# A fitted model's guesses for real and hypothetical materials (not calculations)

- ScRbAs2O7 (space group P2_1/c, #14): ML-DFT (r2SCAN) ε_inf 2.86